Rough figures, taken from calculations and perturbed at random

Task: estimate the approximate HSE result for lanthanum-site strontium neighboring aluminum-site hafnium (Sr_La–Hf_Al) in rhombohedral perovskite LaAlO₃.
Answer: binding energy (positive if they attract) (between neutral defects) 4.95 eV